# Predictions of a model fitted to DFT for real and hypothetical materials (not calculations)

Dy3Au4Zn2 [Amm2] was studied in ML-r2SCAN+rVV10, where its imaginary part of the dielectric constant due to interband transitions at 0.5 eV equals 83.

Y2NiIr3 [P63/mmc] was studied in ML-r2SCAN, where its imaginary part of the dielectric constant due to interband transitions at 0.5 eV equals 80.

La2Rh3Ga9 [C2/c] was studied in ML-r2SCAN, where its imaginary part of the dielectric constant due to interband transitions at 0.5 eV equals 35.1.

La3AgFe3Ge2 [P-62m] was studied in ML-r2SCAN, where its imaginary part of the dielectric constant due to interband transitions at 0.5 eV equals 46.